Estimates, from a fitted model

For each compound: ML-estimated bandgap [electronvolts]; ML-estimated thermal conductivity [W/m·K]; ML-estimated formation enthalpy [eV per atom]
Ga₇S₁₀: 2.9 2.9 -1.07
GaH₆ClO₄: 6.1 1.9 -1.27
HgCo₇O₈: 1.8 3.7 -1.19
CsAl0.07W1.93O6: 2.9 2.0 -2.29
RbBiTe2 (space group P-1): 0.54 0.66 -0.60
Pr₀.₉₆Sm₀.₀₄YH₆: 2.3 3.3 -0.62
Rb₀.₁₁K₀.₈₉AsSe₂: 1.8 0.8 -0.67
Ca₂PTe: 1.8 2.0 -1.51
As₀.₉₇Ge₀.₀₃PPd: 0.56 8 -0.41
GaNaS₃: 2.8 1.6 -0.92
Tb0.8La0.2B3O6: 7.0 4.0 -3.09
LaEuBr4: 2.6 0.9 -2.29
IrNiDy₂O₆: 0.62 3.5 -2.49
Zn₃Bi₂Te₂Cl₈: 2.5 0.57 -1.03
As₄MnO₁₁: 3.2 4.5 -1.53
CoSc3O6: 2.9 6.1 -3.28
CdLaCsSe₃: 2.7 0.73 -1.59
ScN₀.₉₇O₀.₀₃: 1.3 22 -2.17
EuI₀.₁Br₁.₉: 3.4 0.8 -2.37
ZnAg₂GeS₄: 2.5 0.74 -0.49
Cr₁.₈₄Fe₀.₁₆O₃: 2.5 10 -2.31
Ca₂MnRu₀.₃Ir₀.₇O₆: 0.42 2.7 -2.28
ordered BiSeI₀.₅Cl₀.₅: 1.3 0.63 -0.50
Sr₂CaCr₀.₉P₀.₁O₆: 1.8 2.6 -2.81
Rb3Se2Br9: 2.1 0.51 -1.03
monoclinic In₀.₁₁Ga₁.₈₉O₃ (space group C2/m): 4.7 10 -2.24
CuSr₂P₆S₁₈: 2.2 1.2 -0.66
Sn₄Ti₆La₆Se₃S₂₂: 1.0 0.67 -1.60
Cs₂Hg₂.₈Zn₀.₂S₄: 2.7 0.39 -0.74
W₃NbCr₃Nd₄O₂₂: 2.5 1.9 -2.88
Ti₇K₆O₁₇: 3.6 2.8 -2.99
monoclinic Ag₀.₅Cu₀.₅Na₂S₃Sb (space group P2₁/c): 1.8 0.54 -0.75